Task: estimate the ML-r2SCAN meta-GGA result for KNaBeF4 (P21/m).
Answer: effective mass of a hole (m*$_{h}$) 7 m_e

Q: What does ML-r2SCAN meta-GGA give for Ba$_{3}$Te$_{2}$Se$_{9}$ (I2$_{1}$3, No. 199)?
A: The effective mass of a hole (m*$_{h}$) is 1.2 m_e.

Task: estimate the ML-r2SCAN meta-GGA result for CaSi$_{3}$S$_{2}$ (R$\bar{3}$m, No. 166).
Answer: effective mass of a hole (m*$_{h}$) 0.5 m_e

Q: What does ML-r2SCAN+rVV10 give for Be$_{5}$H$_{8}$ClN$_{3}$ (C2/m, No. 12)?
A: The effective mass of a hole (m*$_{h}$) is 2.7 m_e.

Q: What does ML-r2SCAN meta-GGA give for RaPbGeO4 (P212121)?
A: The effective mass of a hole (m*$_{h}$) is 4 m_e.

Q: What does ML-r2SCAN+rVV10 give for Si$_{14}$H$_{19}$NO (Pc, No. 7)?
A: The effective mass of a hole (m*$_{h}$) is 2.9 m_e.

Task: estimate the ML-r2SCAN+rVV10 result for PbSn$_{3}$O$_{8}$ (P2, No. 3).
Answer: effective mass of a hole (m*$_{h}$) 4 m_e

Q: What does ML-r2SCAN meta-GGA give for Cs$_{4}$Eu$_{2}$TeH$_{4}$S$_{3}$O$_{19}$ (P1, No. 1)?
A: The effective mass of a hole (m*$_{h}$) is 30 m_e.